Surrogate-model predictions

| formula | symmetry | case | functional | remark | result |
|---|---|---|---|---|---|
| m-ZrO2 | - | niobium on the zirconium site beside barium in place of one zirconium atom | ML-HSE06 | shallow levels aren't counted | transition level below conduction band (-2/-3) 0.35 eV |
| monoclinic HfO2 | - | nearest-neighbour configuration of substitutional P on the Hf site and a single F interstitial | surrogate HSE06 | shallow levels aren't counted | -2/-4 level below the conduction band minimum 0.38 eV |
| cubic Y2O3 | - | nearest-neighbor pair of an extra, interstitial manganese atom and gallium at an oxygen site | ML-estimated HSE06 | shallow levels aren't counted | transition level below conduction band (+7/+5) 4.37 eV |
| crystalline InGaZnO4, with Ga and Zn ordered in rows | - | vacancy on the oxygen site beside bromine at an oxygen site | ML-HSE06 | shallow levels aren't counted | ε(+3/+1) measured down from the conduction band edge 0.79 eV |
| monoclinic gallium sesquioxide | - | pair made of interstitial vanadium and an O vacancy | estimated DFT-HSE06 | shallow levels aren't counted | (2+/4+) level's depth below the conduction band minimum 2.11 eV |
| cassiterite (SnO2) | - | Ag_Sn-Se_O pair | ML-predicted HSE06 | shallow levels aren't counted | transition level below conduction band (+1/0) 1.25 eV |
| rutile TiO2 | P42/mnm | Zr on the Ti site beside substitutional Fe on the Ti sublattice | surrogate HSE06 | shallow levels aren't counted | -1/-2 thermodynamic level below the CBM 0.26 eV |
| A-La2O3 | - | F on O's site next to Li on La's site | ML-predicted HSE06 | shallow levels aren't counted | energy of the +1/-1 transition below the conduction band bottom 4.13 eV |